Approximate values from a learned model for possibly hypothetical materials (not calculations)

[ML-r²SCAN] Pt2GaGe in P21/m, No. 11: Drude plasma frequency = 5.50 eV
[ML-r²SCAN] NiIr2Zn4 in I4/mmm, No. 139: estimated E_gap = 0.00 eV
[ML-r²SCAN] boron nitride (BN) in P63/mmc, No. 194, silicon on the boron site (SiB) (remark: further charges may be stable): E(0/-1) - E_VBM = 3.45 eV
[ML-r²SCAN with HSE06 band edges] Y3BO6 in Cmc21, O vacancy (remark: further charges may be stable): E(0/-1) - E_VBM = 5.38 eV